Estimated by a model fitted to DFT

Calculations on the PtIn2(111) (Fm-3m)/ZnS(110) (F-43m) interface with estimated r2SCAN+rVV10 (remark: this method failed a lab check: work of separation) yield a work of separation of 0.7 J m⁻².
Calculations on the interface between Ca(111) and ε-TaN-type TaN(11−20) with estimated r2SCAN+rVV10 (remark: this method has passed no lab check, and failed one on pairs that react) yield a work of separation of 2.2 J m⁻².
Calculations on the interface between Sr(111) and YF3(111) with estimated r2SCAN+rVV10 (remark: this method failed a lab check: a work of adhesion's change between two substrates) yield a work of separation of 0.8 J m⁻².
Calculations on the Mg(0001) (P6_3/mmc)/AgLaOS(001) (P4/nmm) interface with estimated r2SCAN+rVV10 (remark: this method failed a lab check: work of separation) yield a work of separation of 1.8 J m⁻².